Estimates for ideal, clean interfaces

film of P(010) (Cmce) on CaO2(001) (I4/mmm)
functional: surrogate r²SCAN+rVV10
work of separation (WoS): 1.37 J m-2

P63/mmc Sr(0001) on P42/mnm IrO2(101)
functional: surrogate r²SCAN+rVV10
work of separation (WoS): 3.15 J m-2

Ti(0001) on Co-ended CoSi(111) (FeSi structure)
functional: surrogate r²SCAN+rVV10
remark: this method has passed no lab check, and failed one on pairs that react
interfacial cleavage energy: 4.57 J m-2

film of Sr4P2O(001) (I4/mmm) on SiC2N4(100) (Pn-3m)
functional: surrogate r²SCAN+rVV10
work of separation (WoS): 0.81 J m-2

Pm-3n V3Si(100) on P63/mmc Mg(0001)
functional: surrogate r²SCAN+rVV10
work of separation (WoS): 2.16 J m-2

film of FePt(001) (P4/mmm) on Bi(0001) (R-3m)
functional: surrogate r²SCAN+rVV10
work of separation (WoS): 1.96 J m-2

film of CaCN2(11-20) (R-3m) on CaMoO4(101) (I41/a)
functional: surrogate r²SCAN+rVV10
work of separation (WoS): 0.81 J m-2

I4/mcm TlSe(100) on Ibam Ba2ZnSb2(110)
functional: surrogate r²SCAN+rVV10
work of separation (WoS): 0.9 J m-2

Fm-3m CaS(100) on R-3m AgScO2(01-12)
functional: surrogate r²SCAN+rVV10
work of separation (WoS): 0.69 J m-2

film of Cr3C2(001) (Pnma) on Er2O2Se(0001) (P-3m1)
functional: surrogate r²SCAN+rVV10
remark: this method failed a lab check: work of separation
work of separation (WoS): 2.05 J m-2

P63/mcm Y5Ge3(10-10) on P63/mmc WSe2(0001)
functional: surrogate r²SCAN+rVV10
remark: this method failed a lab check: work of separation
work of separation (WoS): 1.16 J m-2

film of SmSF(001) (P4/nmm) on Bi2SiO5(100) (Cmc21)
functional: surrogate r²SCAN+rVV10
work of separation (WoS): 1.13 J m-2